{"formula": "cubic LiCuPt2", "sg": "#216", "case": "(110) facet", "xc": "ML-GGA-PBEsol", "work function Φ [eV]": 4.59}